crystal  space group  case  theory  remark  result
interface between amorphous B$_{0.7}$Er$_{0.3}$O$_{1.5}$ and GaN  -  -  ML-r2SCAN with hybrid band edges  a learned potential made the glass; this method failed a lab check; 4f levels left out  electron injection barrier 3.5 eV
HfAu$_3$  Pmmn, orthorhombic  (021) surface plane  ML-r²SCAN  -  ΔE_O* (r2SCAN) -1.3 eV
GaAs$_{0.6875}$P$_{0.3125}$/ZnS$_{0.375}$Se$_{0.625}$ heterojunction on a (001) AlAs substrate  -  -  ML-HSE06 + SOC  this method failed a lab check  ΔE$_v$ (GaAs$_{0.6875}$P$_{0.3125}$ relative to ZnS$_{0.375}$Se$_{0.625}$) 0.9 eV
Sb$_3$CrSe$_6$  R3, rhombohedral  -  ML-r²SCAN  -  ω$_p$ 0.6 eV